Predictions of a model fitted to DFT (not calculations):

At the ML-r2SCAN+rVV10 level, C₁₀H₁₂N₂S₁₀Zn₂ in P2₁/c, monoclinic shows a density of states effective mass for electrons of 7.5 m₀. According to ML-r2SCAN+rVV10, Ra₂ZnAs₂ in Ibam, orthorhombic has a density of states effective mass for electrons of 0.61 m₀. According to ML-r²SCAN, Ba₃SrSm₂Ta₂O₁₂ in P2₁, monoclinic has a density of states effective mass for electrons of 1.48 m₀. At the ML-r2SCAN+rVV10 level, PrNpO₆ in C2, monoclinic shows a density of states effective mass for electrons of 25.7 m₀.